Output of a DFT surrogate for possibly hypothetical materials.

When Co2FeIn (space group Fm-3m, no. 225) is calculated with ML-r2SCAN, the DOS(EF) (with SOC) is 0.359 per eV per atom.

When Ca4In7As6 (space group Im-3m, no. 229) is calculated with ML-r2SCAN, the DOS(EF) (with SOC) is 0.295 per eV per atom.

When Sr6Zn7AgGePt8 (space group Cmc21, no. 36) is calculated with ML-r2SCAN, the DOS(EF) (with SOC) is 0.329 per eV per atom.

When Al2Sn3Sb (space group I41/amd, no. 141) is calculated with ML-r2SCAN, the DOS(EF) (with SOC) is 0.358 per eV per atom.

We ran ML-r2SCAN on Ag2AsIn (space group P4/mmm, no. 123) and found that its DOS(EF) (with SOC) is 0.293 per eV per atom.

We ran ML-r²SCAN+rVV10 on TaV2Bi6 (space group C2/m) and found that its DOS(EF) (with SOC) is 0.441 per eV per atom.

We ran ML-r2SCAN on ZnIr2 (space group Immm, no. 71) and found that its DOS(EF) (with SOC) is 0.67 per eV per atom.

When NiPdZnGa (space group P4mm) is calculated with ML-r²SCAN+rVV10, the DOS(EF) (with SOC) is 0.410 per eV per atom.

When Sn32Bi8Te3Rh (space group Cmmm, no. 65) is calculated with ML-r2SCAN, the DOS(EF) (with SOC) is 0.358 per eV per atom.

We ran ML-r²SCAN+U on Li3Ti2O5 (space group Immm) and found that its DOS(EF) (with SOC) is 0.168 per eV per atom.

We ran ML-r2SCAN on CaSr2Ag2Sn2 (space group P-1) and found that its DOS(EF) (with SOC) is 0.192 per eV per atom.

We ran ML-r2SCAN on Ti3Nb3Ir2 (space group R32, no. 155) and found that its DOS(EF) (with SOC) is 0.646 per eV per atom.